Neural-network predictions for known or invented materials

Compound	Space group	System	Theory	Remark	Result
orthorhombic Mn₃GaC	Cmcm, No. 63	(010) slab	ML-r2SCAN meta-GGA	-	E_vac − E_F 4.37 eV
monoclinic ZnGeAsP	Cc, No. 9	gallium at the germanium position	ML-r2SCAN with HSE06 band edges	further charges may be stable	(0/−) level relative to the valence band maximum 0.00 eV
a-As₁₇Te₅₅Se₁₅S₁₃ (at.%)	-	-	an ML model of a learned potential	-	density ρ 5.02 g cm⁻³
BaIn2(P2O7)2	C2/c	-	ML-r2SCAN meta-GGA	-	static k value 8.3
Fm-3m Au(111) on P-4m2 InGaP2(100) [zincblende (110)]	-	-	ML-r2SCAN+rVV10 with HSE06 band edges	this method failed a lab check	Φ_Bn 0.96 eV
copper(111) on top of indium arsenide (110), lattice match 2	-	-	ML-r2SCAN+rVV10	this method failed a lab check	W_sep 1.55 J m-2
La4Ti2SnO12	R-3	-	ML-r2SCAN meta-GGA	-	static k value 40.2
HfB2 on diamond(001)	-	-	ML-r2SCAN meta-GGA	-	energy per unit interface area 4.64 J m-2